Within ML-r2SCAN+rVV10, the monoclinic TlRb2I3(013) surface (P21/m) is found to have an ionization energy of 5.51 eV.

the orthorhombic InFe2N3(010) surface (Cmc21) was studied in ML-r²SCAN, where its ionization energy equals 4.83 eV.

the monoclinic Al4SiO8(100) surface (C2/m) was studied in ML-r²SCAN, where its ionization energy equals 7.59 eV.

the rhombohedral Ag2BeHf3Se8(01-15) surface (R-3m) was studied in ML-r²SCAN, where its ionization energy equals 5.64 eV.

Within ML-r²SCAN, the (10-10) surface of Ge3Te2O9 (P63/m) is found to have an ionization energy of 6.91 eV.

Within ML-r²SCAN, the monoclinic Cs2Cd(TeO3)2(11-2) surface (C2/m) is found to have an ionization energy of 5.18 eV.

Within ML-r2SCAN+rVV10, the (201) surface of Be4As2Te (P42/nmc) is found to have an ionization energy of 4.90 eV.

the orthorhombic RbAgS(302) surface (Pnma) was studied in ML-r²SCAN, where its ionization energy equals 4.07 eV.

Within ML-r2SCAN+rVV10, the tetragonal AgSc5Te8(001) surface (P-42m) is found to have an ionization energy of 5.43 eV.

Within ML-r2SCAN+rVV10, the tetragonal C7H11N3O4(110) surface (P-4) is found to have an ionization energy of 5.97 eV.

Within ML-r²SCAN, the monoclinic AgRhZnSiS4(120) surface (P21/c) is found to have an ionization energy of 5.41 eV.

Within ML-r²SCAN, the hexagonal Hf2FeSi2PO12(10-10) surface (P-6m2) is found to have an ionization energy of 7.26 eV.

the monoclinic KSrCuGeSe4(110) surface (C2/m) was studied in ML-r²SCAN, where its ionization energy equals 4.03 eV.

Within ML-r2SCAN+rVV10, the monoclinic ZnSiF6(001) surface (C2/c) is found to have an ionization energy of 10.15 eV.

the rhombohedral CsLi6TaO6(01-18) surface (R-3m) was studied in ML-r²SCAN, where its ionization energy equals 3.96 eV.

the hexagonal InSb(11-20) surface (P63mc) was studied in ML-r2SCAN+rVV10, where its ionization energy equals 4.77 eV.

The (010) surface of InOF (Fddd) was studied in ML-r²SCAN, where its ionization energy equals 7.72 eV.

the hexagonal CaTiSeO6(0001) surface (P-6c2) was studied in ML-r²SCAN, where its ionization energy equals 5.18 eV.

the rhombohedral Ba3HfTa2Ti6O22(11-20) surface (R3m) was studied in ML-r²SCAN, where its ionization energy equals 6.73 eV.

Within ML-r2SCAN+U, the triclinic LiFeV2O7(010) surface (P-1) is found to have an ionization energy of 7.47 eV.

The (0001) surface of Tm6IO8F (R-3m) was studied in ML-r2SCAN+rVV10 (remark: 4f levels left out), where its ionization energy equals 6.01 eV.

the orthorhombic RbAlCl4(001) surface (Pnma) was studied in ML-r²SCAN, where its ionization energy equals 8.00 eV.

Within ML-r²SCAN, the (0001) surface of Ra3NiO4 (R-3c) is found to have an ionization energy of 2.83 eV.

the cubic Na3ScSe3(100) surface (P213) was studied in ML-r2SCAN+rVV10, where its ionization energy equals 4.83 eV.

Within ML-r²SCAN, the monoclinic Sr2ZrO4(20-1) surface (C2/m) is found to have an ionization energy of 4.48 eV.

Within ML-r2SCAN+rVV10, the (20-1) surface of Ga3SbTe3 (Cm) is found to have an ionization energy of 5.04 eV.

Within ML-r²SCAN, the orthorhombic KNbN2(102) surface (Pbca) is found to have an ionization energy of 2.84 eV.

The (0001) surface of Sr2BeH6 (P-3m1) was studied in ML-r²SCAN, where its ionization energy equals 3.97 eV.

Within ML-r2SCAN+rVV10, the hexagonal Rb3Te2S(10-10) surface (P-62m) is found to have an ionization energy of 3.21 eV.

Within ML-r2SCAN+D4, the (100) surface of MoSeO4 (P-4n2) is found to have an ionization energy of 6.31 eV.

The (100) facet of tetragonal Na3O(N3) (P4/mbm) was studied in ML-r2SCAN+rVV10, where its ionization energy equals 3.10 eV.

the trigonal AgNa5O3(0001) surface (P-3m1) was studied in ML-r²SCAN, where its ionization energy equals 2.67 eV.